Surrogate-model predictions

When the complex formed by hafnium-site silver and hafnium-site zirconium in m-HfO₂ is calculated with ML-HSE06, the pairing energy (energy released on pairing) for Ag(Hf) (q = -2) + Zr(Hf) (q = 0) → (Ag(Hf)–Zr(Hf)) (q = -2) is 0.09 eV.
When the complex formed by germanium-site calcium and oxygen-site silicon in alpha-quartz GeO₂ is calculated with surrogate HSE06, the pairing energy (energy released on pairing) for Fermi level at the host's own trapped hole's level is 5.63 eV.